Machine-learning estimates, not calculations

Task: estimate the ML-estimated r2SCAN+rVV10 result for Pm-3m NbIr3(110) on I41/a CaZnF4(101) (remark: this method failed a lab check: work of separation).
Answer: interface separation energy 1.82 J/m2

Task: estimate the ML-estimated r2SCAN+rVV10 result for yttrium oxyfluoride (0001) [R-3m] with a KSmS<sub>2</sub> (0001) [R-3m] overlayer.
Answer: interface separation energy 0.19 J/m2

Q: What does ML-estimated r2SCAN+rVV10 give for erbium oxyselenide (0001) [P-3m1] with a gadolinium niobate (22-1) [C2/c] overlayer?
A: The interface separation energy is 1.64 J/m2.

Q: What does ML-estimated r2SCAN+rVV10 give for RbNdO<sub>2</sub> (10-14) [R-3m] with a MgPd (100) [Pm-3m] overlayer (remark: this method failed a lab check: work of separation)?
A: The interface separation energy is 0.95 J/m2.

Task: estimate the ML-estimated r2SCAN+rVV10 result for InGaO<sub>3</sub> (0001) [P6<sub>3</sub>/mmc] with a BaNbO<sub>3</sub> (111) [Pm-3m] overlayer (remark: this method failed a lab check: work of separation).
Answer: interface separation energy 3.14 J/m2

Q: What does ML-estimated r2SCAN+rVV10 give for yttrium disilicide (10-11) [P6/mmm] with an YGe<sub>3</sub> (010) [Cmcm] overlayer?
A: The interface separation energy is 1.9 J/m2.

Task: estimate the ML-estimated r2SCAN+rVV10 result for MgAu (110) [Pm-3m] with a LaPb<sub>3</sub> (100) [Pm-3m] overlayer.
Answer: interface separation energy 1.45 J/m2

Q: What does ML-estimated r2SCAN+rVV10 give for yttrium borate (100) [Cmcm] with a ZrRu (110) [Pm-3m] overlayer (remark: this method failed a lab check: work of separation)?
A: The interface separation energy is 1.78 J/m2.